Surrogate-model predictions

Q: What does estimated r²SCAN+rVV10 give for Fm-3m ScSe(100) on Cmcm YGe(001)?
A: The W_sep is 1 J/m2.

Q: What does estimated r²SCAN+rVV10 give for TiSi(210) deposited on OsAl₂(001) (remark: this method failed a lab check: work of separation)?
A: The W_sep is 2.38 J/m2.